# A fitted model's guesses for materials that may not exist

Fm-3m Al(111) on Fm-3m BaO(100); ML-r2SCAN+rVV10 (remark: this method failed a lab check); work of separation (WoS) 0.95 J/m²